Estimated by a model fitted to DFT

A nearest-neighbor pair of a Cl atom at an interstitial site and a Sc_Mg substitution in rock-salt MgO was studied in surrogate HSE06 (remark: shallow levels aren't counted), where its transition level above valence band (0/-1) equals 6.47 eV.
Within surrogate HSE06, interstitial Li next to interstitial N in diamond is found to have a neutral complex dissociation energy of 4.91 eV.
The 1NN complex of the Au_C substitutional defect with one F atom in an interstitial position in 3C-SiC was studied in estimated HSE06, where its neutral binding energy equals 2.45 eV.
Within estimated HSE06, a single Mn atom replacing Ge and a single Sc atom replacing Ge side by side in rutile GeO2 is found to have a binding energy of the pair in charge state +2 of 0.65 eV.
The 1NN complex of substitutional Cl on the O site with a single Li atom replacing La in rhombohedral LaAlO3 was studied in ML-predicted HSE06, where its binding energy (positive if they attract) (between neutral defects) equals 5.99 eV.
Be at an Al site next to an extra, interstitial K atom in θ-Al2O3 was studied in estimated HSE06, where its binding energy with pair and constituents neutral equals 6.59 eV.
Within ML-predicted HSE06, the +1 state of interstitial Au atoms in YOF (rhombohedral) is found to have a hopping barrier for long-range diffusion of 1.19 eV.
Within ML-predicted HSE06, one N atom in an interstitial position adjacent to interstitial Li in anatase TiO2 is found to have a binding energy for Li_i(+1) + N_i(-1) → Li_i–N_i(0) of 0.33 eV.
A complex of a Mn_Hf substitution and Ti substituting for Hf in monoclinic HfO2 was studied in estimated HSE06 (remark: shallow levels aren't counted), where its transition level for +2/+1 relative to the VBM equals 0.51 eV.
Within surrogate HSE06, a single Cl atom replacing N in the first coordination shell of the I-on-N substitution in h-BN is found to have a binding energy of the pair in charge state +1 of 0.61 eV.
The P_Si-Ti_Si pair in Si2N2O (space group Cmc21) was studied in ML-HSE06 (remark: shallow levels aren't counted), where its position of the 0/-1 level above the VBM equals 5.12 eV.
Within surrogate HSE06, the Ca_Y-Lu_Y complex in cubic Y2O3 (remark: shallow levels aren't counted) is found to have a transition level above valence band (+1/0) of 0.55 eV.
Within ML-HSE06, the Ge_Si-Cl_i complex in Si-I is found to have a binding energy (positive if they attract) (Ge_Si(0) + Cl_i(0) → Ge_Si–Cl_i(0)) of -0.05 eV.
Within ML-estimated HSE06, the 1NN complex of a single Cu atom replacing Hf with the N-on-O substitution in Hf0.5Zr0.5O2 in hafnia's polar orthorhombic form, with Hf and Zr in alternate (001) planes is found to have an association energy for Cu_Hf(-1) + N_O(+5) → Cu_Hf–N_O(+4) of 3.53 eV.
Within surrogate HSE06, a complex of N at a site normally held by O and As substituting for Ga at nearest-neighbour separation in β-Ga2O3 (remark: shallow levels aren't counted) is found to have an energy of the +2/+1 transition above the valence band top of 0.9 eV.
Within ML-predicted HSE06, the interstitial S atom with charge +2 in wurtzite AlN is found to have an activation energy for migration of 1.71 eV.
The Sc_Zr-C_i pair in monoclinic ZrO2 (space group P21/c) was studied in ML-HSE06, where its binding energy with pair and constituents neutral equals 3.12 eV.
Co_i^+1 in AlAs (space group F-43m) (zinc-blende) was studied in ML-predicted HSE06, where its diffusion barrier equals 0.66 eV.
A V_O vacancy next to a C_i interstitial in fluorite CeO2 was studied in ML-HSE06, where its binding energy of the pair in charge state +4 equals 0.77 eV.
The -2 state of interstitial C in GaAs (space group F-43m) (zinc-blende) was studied in estimated r2SCAN, where its migration barrier equals 1.02 eV.
O substituting for P in the first coordination shell of As on the In sublattice in zinc-blende InP (space group F-43m) was studied in estimated HSE06, where its binding energy (positive if they attract) (As_In(0) + O_P(+1) → As_In–O_P(+1)) equals 1.23 eV.
Within estimated HSE06, a Zn_Si substitution beside gallium replacing a hafnium atom in zircon-type HfSiO4 (remark: shallow levels aren't counted) is found to have a (+1/0) level measured from the valence band maximum of 0.43 eV.
Within ML-predicted HSE06, Al on Zn's site next to C on Te's site in zinc-blende ZnTe is found to have a E_B (neutral) of 2.65 eV.
Within surrogate HSE06, O at an interstitial site next to Mg substituting for Si in alpha-quartz SiO2 (space group P3221) is found to have a binding energy with the Fermi level at mid-gap of 1.11 eV.